Machine-learning estimates, not calculations

At the estimated HSE06 level, the nearest-neighbour configuration of Si occupying one Sr site and substitutional Fe on the Ti site in tetragonal SrTiO3 in I4/mcm (remark: shallow levels aren't counted) shows a transition level below conduction band (+3/+2) of 2.62 eV.

According to ML-HSE06, an extra, interstitial copper atom beside tungsten substituting for hafnium in monoclinic HfO2 (remark: shallow levels aren't counted) has a transition level below conduction band (0/-1) of 0.83 eV.

At the ML-HSE06 level, the nearest-neighbour pair of Re substituting for Ga and Sn at a site normally held by Ga in β-Ga2O3 (remark: shallow levels aren't counted) shows a distance of the +2/+1 level below the conduction band of 0.92 eV.

According to ML-predicted HSE06, the first-neighbour pair formed by a single Li atom replacing Y and In substituting for Y in bixbyite Y2O3 (remark: shallow levels aren't counted) has a ε(-1/-2) measured down from the conduction band edge of 4.27 eV.

At the ML-predicted HSE06 level, C occupying one Al site and the F interstitial on neighbouring sites in θ-Al2O3 (remark: shallow levels aren't counted) shows a ε(+2/+1) measured down from the conduction band edge of 6.32 eV.

At the ML-HSE06 level, Mn on C's site next to interstitial Co in 4H-SiC in P63mc (remark: shallow levels aren't counted) shows an energy of the 0/-1 transition below the conduction band bottom of 0.19 eV.

According to estimated HSE06, substitutional N on the O site as a nearest neighbour of F at an interstitial site in cuprite Cu2O (remark: shallow levels aren't counted) has a ε(-1/-2) measured down from the conduction band edge of 0.55 eV.

At the ML-HSE06 level, the Ti-on-Cd substitution paired with Nb at a site normally held by Cd at nearest-neighbour distance in zinc-blende CdTe in F-43m (remark: shallow levels aren't counted) shows a ε(+3/+1) measured down from the conduction band edge of 0.95 eV.

At the surrogate HSE06 level, Al substituting for Sc next to a Sb_Sc substitution in bixbyite Sc2O3 (remark: shallow levels aren't counted) shows a depth of the +2/0 level below the CBM of 2.25 eV.

At the surrogate HSE06 level, a nearest-neighbor pair of Te at an O site and Mn substituting for Zr in Hf0.5Zr0.5O2 in hafnia's polar orthorhombic form, with Hf and Zr in alternate (001) planes (remark: shallow levels aren't counted) shows a depth of the -2/-3 level below the CBM of 1.05 eV.

At the ML-predicted HSE06 level, a nearest-neighbor pair of Zr at a Ge site and a Sr atom occupying a Ge site in rutile GeO2 (remark: shallow levels aren't counted) shows a E_C − ε(-1/-2) of 2.27 eV.

According to ML-HSE06, an extra, interstitial Cr atom beside C replacing a Ga atom in zinc-blende GaSb (remark: shallow levels aren't counted) has a transition level below conduction band (+1/0) of 0.29 eV.

At the surrogate HSE06 level, La substituting for Si next to substitutional P on the Si sublattice in zircon-type HfSiO4 (remark: shallow levels aren't counted) shows a distance of the 0/-2 level below the conduction band of 1.33 eV.

At the estimated HSE06 level, the Cd_Ga-Ti_Ga complex in wurtzite GaN (remark: shallow levels aren't counted) shows a depth of the +1/0 level below the CBM of 3.14 eV.

According to ML-estimated HSE06, Cu on the Be site paired with substitutional Ti on the Be sublattice in wurtzite BeO (remark: shallow levels aren't counted) has a transition level below conduction band (-1/-3) of 0.53 eV.

According to surrogate HSE06, an interstitial K atom with O on the N sublattice as its nearest neighbour in BN in F-43m (remark: shallow levels aren't counted) has a +2/+1 level below the conduction band minimum of 1.85 eV.

At the ML-estimated HSE06 level, the Zn-on-Al substitution in the first coordination shell of the Sr-on-La substitution in rhombohedral LaAlO3 in R-3c (remark: shallow levels aren't counted) shows an energy of the +1/0 transition below the conduction band bottom of 5.07 eV.

At the surrogate HSE06 level, a rhenium atom occupying a magnesium site paired with a vacancy on the magnesium site in rock-salt MgO (remark: shallow levels aren't counted) shows a depth of the -1/-2 level below the CBM of 0.84 eV.

According to surrogate HSE06, substitutional C complexed with vanadium at an interstitial site in Ge (germanium) (remark: shallow levels aren't counted) has a (+/0) defect level below the bottom of the conduction band of 0.26 eV.

At the surrogate HSE06 level, the Mo_In-N_i complex in bixbyite In2O3 (remark: shallow levels aren't counted) shows a transition level below conduction band (+4/+2) of 2.07 eV.

According to ML-estimated HSE06, Zn substituting for Si in the first coordination shell of Al substituting for Si in low quartz (SiO2) (remark: shallow levels aren't counted) has an energy of the +1/0 transition below the conduction band bottom of 7.28 eV.

According to estimated HSE06, the Ca_Si-Se_N complex in β-Si3N4 in P63/m (remark: shallow levels aren't counted) has an energy of the -1/-3 transition below the conduction band bottom of 0.15 eV.